Please note that all values here are machine-learned estimates of the indicated method's results, not actual calculations or measurements. Some random noise has been added.

ML-predicted HSE06 | germanium containing the Au_i defect and the Fe_i defect as nearest neighbours | neutral-pair binding energy (positive when the pair is more stable than its separate neutral parts) | 0.69 eV
The neutral complex binding energy obtained with ML-predicted HSE06 for a defect pair in Si with a single vacancy next to the Mg-on-Si substitution is about 3.3 eV.
Based on ML-predicted HSE06, the pairing energy (isolated neutral defects minus neutral pair, positive if bound) for one F atom in place of a host Ge atom with the Hf_i defect as its nearest neighbour in germanium is estimated at 2.56 eV.
When an extra Co atom between lattice sites and a single Y atom replacing Si on neighbouring sites in SiGe is treated with ML-predicted HSE06, the pair stabilization energy (energy saved by combining two neutral defects into a neutral complex) is about 2.33 eV.
The short answer is that the ML-predicted HSE06 pairwise binding energy for Br on the Si sublattice and B occupying one Si site in adjacent positions in the SiGe, ordered as zinc blende (the real alloy is random) lattice (remark: all defects neutral) is about 1.7 eV.
For substitutional Sr on the Si site paired with Cr substituting for Si at nearest-neighbour distance in SiGe (F-43m), the defect binding energy (pair and separate parts all uncharged, positive means bound) at the ML-predicted HSE06 level of theory is 1.1 eV.
Within ML-predicted HSE06, the trapping energy (energy released when the neutral cluster binds one more neutral interstitial) for an interstitial Ru atom held at a complex of one vacancy and one As on adjoining lattice sites in silicon comes to about 4.05 eV.
In ML-predicted HSE06, the neutral-pair binding energy (positive when the pair is more stable than its separate neutral parts) associated with an interstitial Cr atom as a nearest neighbour of substitutional Mn on the Ge site in SiGe, ordered as zinc blende (the real alloy is random) is 2.68 eV.
The table lists the ML-predicted HSE06 binding energy (energy released when two neutral defects form a neutral pair) for an extra N atom between lattice sites immediately neighbouring one Be atom in place of a host Ge atom in SiGe, ordered as zinc blende (the real alloy is random) as about 2.44 eV.
With exchange and correlation described by ML-predicted HSE06, the pair binding energy for Pd on the Si sublattice as a nearest neighbour of the Sr_Si substitutional defect in SiGe (remark: all defects neutral) is 0.9 eV.
In the ML-predicted HSE06 description of Ge containing an interstitial Mo atom and Au substituting for Ge as nearest neighbours, the neutral binding energy (referenced to the two isolated neutral defects, positive if pairing is favoured) is 1.6 eV.
Turning to substitutional Au on the Ge site as a nearest neighbour of the N_Ge substitutional defect in SiGe, ordered as zinc blende (the real alloy is random) (remark: all defects neutral), the ML-predicted HSE06 pairwise binding energy amounts to about 0.7 eV.
In the case of B substituting for Ge directly beside one N atom in place of a host Ge atom in germanium, the association energy (energy released on pairing, with all species neutral) from ML-predicted HSE06 is about 0.6 eV.
In the case of Si containing the Au_i defect and substitutional Na on the Si site as nearest neighbours, the neutral-state binding energy from ML-predicted HSE06 is 3.3 eV.
Within the ML-predicted HSE06 approximation, the interstitial detachment energy (cost of moving the added interstitial far from the cluster, all species neutral) for the vacancy-centred Si2V cluster in germanium after capturing a single Cl interstitial takes the value about 2.9 eV.
Note on a defect pair in SiGe, ordered as zinc blende (the real alloy is random) with the W_i defect next to Hf substituting for Ge (remark: all defects neutral): binding energy with ML-predicted HSE06 is 1.11 eV.
The predicted total cluster binding energy for the vacancy-centred SbS2V cluster in germanium (remark: all defects neutral), using ML-predicted HSE06, is 6.1 eV.
Evaluating the binding energy (cost of moving the two defects far apart, all species neutral) for the In-on-Ge substitution next to an extra Sc atom between lattice sites in SiGe, ordered as zinc blende (the real alloy is random) with ML-predicted HSE06 gives 1.5 eV.
